A fitted model's guesses for known or invented materials.

Crystal & Space group & Functional & E$_{f}$ [eV/atom] \\
\hline
TiZrSe & I4/mmm & ML-r2SCAN+rVV10 & -1.0 \\
YPd$_{2}$Al$_{2}$ & P4/nmm & ML-r2SCAN & -0.9 \\
Ca$_{3}$Tm$_{3}$Co$_{25}$B$_{5}$ & P$\bar{4}$ & ML-r2SCAN & -0.1 \\
Li2CuPuF8 & Cmmm & ML-r2SCAN & -3.1 \\
Sc4NiTe & P21/m & ML-r2SCAN & -0.6 \\
KMg$_{2}$BiTe & Pnma & ML-HSE06+D3 & -0.8 \\
Ni$_{2}$B$_{3}$C$_{2}$N & F$\bar{4}$3m & ML-r2SCAN & 0.0 \\
Zn$_{3}$Mg$_{3}$PdIr$_{2}$ & P$\bar{6}$2m & ML-r2SCAN & -0.4 \\